## MnTi2F9 (space group C2/m)
ML-r²SCAN+U results
estimated band gap Eg: 0.81 eV

## Ba2CrTe3 (space group Pnma)
ML-HSE06 results
estimated band gap Eg: 0.00 eV